{"formula": "VPd2 on Si(110), with segregated Zn", "xc": "ML-r2SCAN meta-GGA", "energy per unit interface area [J m⁻²]": -0.52}
{"formula": "PdTe2 on Ga2AsSb(110)", "xc": "ML-r2SCAN meta-GGA", "energy per unit interface area [J m⁻²]": 0.45}
{"formula": "Y contact to O-terminated diamond (100)", "xc": "ML-r2SCAN meta-GGA", "energy per unit interface area [J m⁻²]": -7.06}
{"formula": "AuCu contact to InP (100)", "xc": "ML-r2SCAN meta-GGA", "energy per unit interface area [J m⁻²]": 0.65}
{"formula": "Hf2Pd contact to BeTe (001)", "xc": "ML-r2SCAN meta-GGA", "energy per unit interface area [J m⁻²]": 0.61}
{"formula": "NbNi3 contact to Si (100), with Y segregated at the interface", "xc": "ML-r2SCAN meta-GGA", "energy per unit interface area [J m⁻²]": -0.12}
{"formula": "Ti3Ga contact to Ge (110)", "xc": "ML-r2SCAN meta-GGA", "energy per unit interface area [J m⁻²]": 0.12}
{"formula": "FeGe contact to GaN (10-10)", "xc": "ML-r2SCAN meta-GGA", "energy per unit interface area [J m⁻²]": 2.04}
{"formula": "YB2 contact to BAs (001)", "xc": "ML-r2SCAN meta-GGA", "energy per unit interface area [J m⁻²]": 0.88}
{"formula": "Hf2Ga on Ga2AsSb(001)", "xc": "ML-r2SCAN meta-GGA", "energy per unit interface area [J m⁻²]": 0.28}
{"formula": "AuGa contact to diamond (100)", "xc": "ML-r2SCAN meta-GGA", "energy per unit interface area [J m⁻²]": 4.13}
{"formula": "MoIr contact to InAs (100)", "xc": "ML-r2SCAN meta-GGA", "energy per unit interface area [J m⁻²]": 1.26}
{"formula": "Sn contact to CdSe (000-1)", "xc": "ML-r2SCAN meta-GGA", "energy per unit interface area [J m⁻²]": 0.25}
{"formula": "Rh contact to H-terminated diamond (100)", "xc": "ML-r2SCAN meta-GGA", "energy per unit interface area [J m⁻²]": 2.62}
{"formula": "ReSi contact to ZnSe (001)", "xc": "ML-r2SCAN meta-GGA", "energy per unit interface area [J m⁻²]": 1.77}
{"formula": "IrGe contact to GaN (000-1)", "xc": "ML-r2SCAN meta-GGA", "energy per unit interface area [J m⁻²]": 1.56}